Q: What does ML-r2SCAN give for ScSbO₄ (I4₁md)?
A: The εs is 14.7.

Task: estimate the ML-r2SCAN result for a neutral missing Se atom (V_Se) in PuAs₂Se₇ (P1) (Se-rich regime).
Answer: formation energy E_f 0.51 eV

Task: estimate the ML-r2SCAN with HSE06's shift result for a-Si₂₁S₃₇Te₄₂ (remark: a learned potential made the glass; this method failed a lab check).
Answer: predicted optical band gap Eg from the Tauc plot 0.95 eV

Task: estimate the ML-r2SCAN+rVV10 result for Ca₂ScS₃ (P3̄m1) (remark: without LO-TO splitting).
Answer: highest Γ-point phonon frequency 338 cm^-1